Surrogate-model predictions

| Compound | Symmetry | System | Method | Result |
|---|---|---|---|---|
| ZrO2 | P21/c | vacancy-mediated Mn diffusion, monoclinic, on Zr's site, paired with a vacancy of Zr, charge -1 | ML-r2SCAN | migration barrier 2.75 eV |
| orthorhombic YF3 | - | interstitially diffusing Br [+1] | ML-predicted r2SCAN | migration enthalpy 0.88 eV |
| InGaAs2 | - | substitutional Si on the As sublattice diffusing with a As vacancy, q = -2, ordered zinc-blende | ML-r2SCAN | energy barrier for diffusion (excluding formation) 2.49 eV |
| β-Ga2O3 | - | W_int [+2] | ML-estimated r2SCAN | migration barrier 1.2 eV |
| BeO | - | +1 state of N interstitial, wurtzite | ML-predicted HSE06 | long-range migration barrier 2.42 eV |
| GaAs | F-43m | Fe migration by the vacancy mechanism, zinc-blende, on Ga's site, paired with a vacancy of Ga, charge -1 | estimated r2SCAN | long-range migration barrier 2.12 eV |
| TiC | Fm-3m | Na_C + V_C complex, rock-salt | estimated r2SCAN | diffusion barrier 4.75 eV |
| GaP | F-43m | B migration by the interstitial mechanism, zinc-blende, charge +3 | ML-predicted r2SCAN | rate-limiting migration barrier 1.03 eV |
| WSe2 | P63/mmc | tantalum migration by the interstitial mechanism, bulk 2H, charge +1 | ML-r2SCAN | kinetic barrier to long-range diffusion 1.67 eV |
| Pt | Fm-3m | Au_Pt-V_Pt pair, fcc | ML-r2SCAN | hopping barrier for long-range diffusion 1.43 eV |
| MgO | Fm-3m | Ag_int^0, rock-salt | ML-predicted HSE06 | migration energy 0.65 eV |
| TiO2 | - | interstitially diffusing Cl in the +3 charge state, anatase | ML-estimated r2SCAN | rate-limiting migration barrier 1.68 eV |
| Ge | Fd-3m | Mn interstitial carrying total charge +1, diamond-cubic | surrogate r2SCAN | long-range migration barrier 0.34 eV |
| zinc-blende CdTe | - | interstitial Sn with charge +2 | surrogate r2SCAN | migration enthalpy 0.85 eV |
| hafnon, HfSiO4 | - | Sb interstitial [+5] | ML-predicted r2SCAN | migration energy 1.91 eV |
| α-Al2O3 | - | Mo on interstitial sites with charge +1 | ML-predicted HSE06 | migration energy 2.98 eV |
| rhombohedral LiTaO3 | - | interstitially diffusing Ga in charge state +3 | estimated r2SCAN | migration energy 1.82 eV |
| ZnTe | - | substitutional W on the Zn sublattice diffusing with a Zn vacancy in the +2 charge state, zinc-blende | ML-predicted r2SCAN | migration barrier 1.84 eV |
| 3C-SiC | - | diffusing Hf interstitials, q = +1 | ML-predicted HSE06 | migration barrier 1.75 eV |
| CaF2 | Fm-3m | vanadium migration by the interstitial mechanism, fluorite-type, charge +2 | estimated DFT-r2SCAN | migration barrier 2.34 eV |
| MoS2 | P63/mmc | interstitial H diffusion, bulk 2H, charge +1 | ML-r2SCAN | rate-limiting migration barrier 0.37 eV |
| quartz-type GeO2 | - | interstitial Mo carrying total charge +3 | ML-predicted HSE06 | migration barrier 1.13 eV |
| HfO2 | Pca21 | Be on the Hf site paired with a Hf vacancy in charge state -6, polar orthorhombic | ML-predicted r2SCAN | activation energy for migration 1.91 eV |
| α-quartz SiO2 | - | Br_O + V_O complex in the -1 charge state | surrogate r2SCAN | rate-limiting migration barrier 4.8 eV |